These calculated values have been blurred a little, so none is exact.

Based on approximate DFT-r2SCAN, the GB segregation energy at the energetically preferred site for nickel containing dissolved thallium at 500 kelvin is estimated at -1.05 eV.
Result for ruthenium containing dissolved silicon at 400 kelvin, approximate DFT-r2SCAN level, GB segregation energy at the energetically preferred site: -0.8 eV.
What does approximate DFT-r2SCAN give for the GB segregation energy at the energetically preferred site of aluminum containing dissolved cobalt at 850 kelvin? about -1.2 eV.
At the approximate DFT-r2SCAN level, the GB segregation energy at the energetically preferred site for Cl in Ti at 800 K is -0.22 eV.
Question: For aluminum containing dissolved carbon at 850 kelvin, what is the GB segregation energy at the energetically preferred site in approximate DFT-r2SCAN? Answer: about -0.50 eV.
At the approximate DFT-r2SCAN level, the GB segregation energy at the energetically preferred site for tantalum containing dissolved gold at 650 kelvin is about -0.55 eV.
For tungsten containing dissolved zinc at 750 kelvin, the GB segregation energy at the energetically preferred site at the approximate DFT-r2SCAN level of theory is about -1.23 eV.
For tantalum containing dissolved sulfur at 450 kelvin, the approximate DFT-r2SCAN GB segregation energy at the energetically preferred site is -3.46 eV.
Turning to palladium containing dissolved zinc at 900 kelvin, the approximate DFT-r2SCAN GB segregation energy at the energetically preferred site amounts to about -0.01 eV.
Approximate DFT-r2SCAN puts the GB segregation energy at the energetically preferred site for cobalt containing dissolved mercury at 400 kelvin at -1.35 eV.
For reference, the approximate DFT-r2SCAN GB segregation energy at the energetically preferred site for palladium containing dissolved iodine at 600 kelvin is -0.81 eV.
The table lists the approximate DFT-r2SCAN GB segregation energy at the energetically preferred site for aluminum containing dissolved sodium at 400 kelvin as about -1.08 eV.
For reference, the approximate DFT-r2SCAN GB segregation energy at the energetically preferred site for ruthenium containing dissolved rhenium at 800 kelvin is -0.09 eV.
In the approximate DFT-r2SCAN description of Si in Ni at 750 K, the GB segregation energy at the energetically preferred site is -0.46 eV.
Our approximate DFT-r2SCAN estimate of the GB segregation energy at the energetically preferred site for copper containing dissolved antimony at 600 kelvin is -1.06 eV.
According to approximate DFT-r2SCAN, the GB segregation energy at the energetically preferred site for titanium containing dissolved tin at 600 kelvin equals about -0.2 eV.
